ML-r²SCAN gives Rb3NaAl4O8 (C2/c) a magnetization M of 0.000 μ_B/atom.

ML-r²SCAN gives PdAlPaO6 (P312) a band gap pressure coefficient of 13 meV/GPa.

ML-r²SCAN predicts that MgCuSnSeS2 (P1) has an estimated lowest direct bandgap including spin-orbit interaction of 0.64 eV.

ML-r²SCAN+rVV10 predicts that ZnNb12Se16 (P-1) has a tensile modulus of 131 GPa.